These calculated values have been blurred a little, so none is exact

At the approximate HSE06 level, substitutional P on the Si sublattice paired with a H atom at an interstitial site in quartz (SiO2) [P3221] (remark: the host may rearrange around P_Si–H_i(-2)) shows a E(0/-2) − E_VBM of 6.83 eV.

At the approximate HSE06 level, the H interstitial next to a vacancy on the Al sublattice in zinc-blende AlAs (remark: v_Al–H_i can rearrange into a lower defect) shows a -1/-2 ionization level above the VBM of 1 eV.

At the approximate HSE06 level, a single Li atom replacing Ga and N on the O sublattice on neighbouring sites in beta-Ga2O3 [C2/m] shows a ε(+2/+1) above the valence band maximum of 2.33 eV.

According to approximate HSE06, Al in place of one Zr atom paired with a Ta atom occupying a Hf site in Hf0.5Zr0.5O2 in hafnia's polar orthorhombic form, with Hf and Zr in alternate (001) planes (remark: some electrons of Al_Zr–Ta_Hf(-3) may be the host's own) has a position of the -2/-3 level above the VBM of 5.1 eV.

According to approximate HSE06, a single H interstitial with C occupying one O site as its nearest neighbour in monoclinic ZrO2 [P21/c] has a +1/-1 ionization level above the VBM of 2.64 eV.

According to approximate HSE06, interstitial C next to interstitial F in 4H-SiC (remark: the host may rearrange around C_i–F_i(+3); the host may rearrange around C_i–F_i(+1)) has a +3/+1 level relative to the VBM of 0.78 eV.

At the approximate HSE06 level, a complex of Ti at a site normally held by Hf and a single Y atom replacing Hf at nearest-neighbour separation in ferroelectric orthorhombic HfO2 (remark: the host may rearrange around Ti_Hf–Y_Hf(+1)) shows a +1/0 charge-state transition energy above the VBM of 0.88 eV.

At the approximate HSE06 level, a complex of Sn at a site normally held by Ga and the Sn_Ga substitutional defect at nearest-neighbour separation in hexagonal GaN shows a +2/+1 level relative to the VBM of 3.34 eV.

At the approximate HSE06 level, the Zr_In-V_In pair in bixbyite In2O3 (remark: the host may rearrange around Zr_In–v_In(+1)) shows a (+1/-2) level measured from the valence band maximum of 1.84 eV.

According to approximate HSE06, a Nb atom occupying a Ti site beside Al replacing a Ti atom in rutile TiO2 [P42/mnm] (remark: sensitive to the host's soft mode) has a thermodynamic +2/+1 level above the valence band of 0.31 eV.

At the approximate HSE06 level, a single Si vacancy immediately neighbouring the Si vacancy in diamond cubic Si [Fd-3m] shows a +1/0 ionization level above the VBM of 0.29 eV.

According to approximate HSE06, Ga on Al's site next to S on N's site in wurtzite AlN [P63mc] has a +1/0 thermodynamic level (from VBM) of 5.46 eV.

At the approximate HSE06 level, Si on the B site beside Mg in place of one B atom in BN [F-43m] shows a (+1/0) level measured from the valence band maximum of 0.1 eV.

At the approximate HSE06 level, a nearest-neighbor pair of a vacant W site and a Mo atom occupying a W site in 2H-WSe2 shows a location of ε(-1/-2) above the valence band edge of 1.01 eV.

At the approximate HSE06 level, Si vacancy in SiGe, ordered as zinc blende (the real alloy is random) shows a ε(0/-1) − E_V of 0.71 eV.

At the approximate HSE06 level, Ga on As's site next to Zn on Ga's site in zinc-blende GaAs [F-43m] shows an energy of the 0/-1 transition above the valence band top of -0.17 eV.

At the approximate HSE06 level, B on Si's site next to B on Si's site in Si2N2O [Cmc21] shows a ε(-1/-2) referenced to the valence band edge of 2.01 eV.

At the approximate HSE06 level, a single C vacancy next to a single Sn atom replacing C in diamond shows a transition level above valence band (0/-1) of 2.33 eV.

According to approximate HSE06, a V_Mg vacancy in rock-salt MgO has a position of the +1/0 level above the VBM of -0.12 eV.

At the approximate HSE06 level, the nearest-neighbour configuration of the Si_Sc substitutional defect and N occupying one O site in bixbyite Sc2O3 shows a ε(+5/+4) above the valence band maximum of 0.94 eV.

At the approximate HSE06 level, a complex of a single Ca atom replacing Y and one Ge atom in place of a host Y atom at nearest-neighbour separation in bixbyite Y2O3 shows a transition level above valence band (+2/+1) of 0.8 eV.

At the approximate HSE06 level, a complex of gallium at an aluminum site and a La_Al substitution in alpha-Al2O3 [R-3c] shows a +1/0 thermodynamic level (from VBM) of 0.95 eV.

According to approximate HSE06, a Zn_Cu substitution in cuprite Cu2O has a thermodynamic charge transition level (+1/0) from the valence band of 1.61 eV.

According to approximate HSE06, the Be_Ga-Zn_Ga pair in In0.5Ga0.5As, with In and Ga in alternate (001) planes (the real alloy is mostly random) (remark: at or just beyond a band edge in HSE06) has a transition level for 0/-2 relative to the VBM of -0.42 eV.